1. Nb3SeCl4Br3 (P3m1, #156): ML-r2SCAN+rVV10 density ρ 4.55 g cm⁻³
2. Yb5CuSb3 (P63/mcm, #193): ML-r2SCAN density ρ 9.1 g cm⁻³
3. CuInGeP3 (P2, #3): ML-r2SCAN+rVV10 density ρ 4.63 g cm⁻³
4. Ba3La(ZrN2)2F5 (Cm): ML-HSE06 density ρ 5.81 g cm⁻³
5. ZrF4 (I41/amd): ML-r2SCAN+rVV10 density ρ 4.61 g cm⁻³
6. (CH3Br)2(Br2) (P21/c, #14): ML-rev-vdW-DF2 density ρ 2.91 g cm⁻³
7. Ta15Ti6SiIr4 (R3, #146): ML-r2SCAN density ρ 14.5 g cm⁻³
8. AcMg6Au4 (P-6m2): ML-r2SCAN density ρ 8.27 g cm⁻³
9. Sn5Te7 (C2/m, #12): ML-r2SCAN+rVV10 density ρ 6.33 g cm⁻³
10. La3RhO7 (Cmcm): ML-HSE06 density ρ 6.58 g cm⁻³
11. ScHfZrRh (P4mm): ML-r2SCAN density ρ 8.74 g cm⁻³
12. calcium pyroarsenate (P21, #4): ML-r2SCAN density ρ 3.76 g cm⁻³
13. C3H11ClNOP (P-1, #2): ML-r2SCAN+rVV10 density ρ 1.44 g cm⁻³
14. Ti7ZrO4 (R3m): ML-PBEsol density ρ 5.54 g cm⁻³
15. C3H7NO2 (P212121): ML-r2SCAN+rVV10 density ρ 1.46 g cm⁻³
16. LiRh2Ge2N (I4/mmm, #139): ML-r2SCAN density ρ 7.48 g cm⁻³
17. AgCaNdF6 (P3): ML-r2SCAN density ρ 5.51 g cm⁻³
18. Ca6SrCuSn8O24 (Cm, #8): ML-r2SCANh density ρ 5.45 g cm⁻³
19. ordered Mg5Te5.5Se2.5 (C2/m, #12): ML-HSE06+D3 density ρ 5.01 g cm⁻³
20. Lu5GaTe4 (I4/m, #87): ML-r2SCAN density ρ 8.87 g cm⁻³
21. Hf4Si4Sn2Ge3Sb2Te7 (R3, #146): ML-r2SCAN density ρ 7.15 g cm⁻³
22. ordered BaMg2.5Zn1.5 (Ibam, #72): ML-r2SCAN density ρ 3.59 g cm⁻³
23. BaAu2(SO4)4 (Fddd, #70): ML-r2SCAN density ρ 4.23 g cm⁻³
24. CaPtSi3 (Cmmm): ML-r2SCAN density ρ 5.83 g cm⁻³